* InAs0.5P0.5/Al0.75Ga0.25As on GaAs(001): ML-HSE06+SOC (remark: this method failed a lab check) band offset CBM(Al$_{0.75}$Ga$_{0.25}$As) − CBM(InAs$_{0.5}$P$_{0.5}$) 0.65 eV
* 1L SnSe$_2$/TiC(100): ML-r²SCAN+rVV10 with HSE06 band edges (remark: this method failed a lab check) φ$_{Bn}$ 0.08 eV
* SiC$_{1.3}$N$_{1.033}$ glass (density 2.277 g/cm³): ML-r²SCAN+rVV10 (remark: a learned potential made the glass) E-modulus 163 GPa
* GaSb(110) deposited on rhombohedral Ga$_2$O$_3$(01$\bar{1}$2): ML-r²SCAN+rVV10 with HSE06 band edges band offset VBM(GaSb) − VBM(Ga$_2$O$_3$) 3.76 eV
* interface between Pb$_3$Be and a-HfSiO$_4$: ML-r2SCAN meta-GGA (remark: a learned potential made the glass) W$_{sep}$ (unrelaxed) 0.43 J m⁻²
* Sc$_4$SbTeRh$_6$ (Pmc2$_1$): ML-HSE06 hybrid DFT predicted bandgap 0.00 eV
* NbNiOs (P6$_3$/mmc): ML-r²SCAN+rVV10 predicted bandgap 0.00 eV
* cubic perovskite SrSiO$_3$, P on the Si site, at the defect's most favorable μ limit: ML-r²SCAN with HSE06 band edges (remark: further charges may be stable) formation energy ΔE$_f$ with the Fermi level at the center of the bandgap 1.55 eV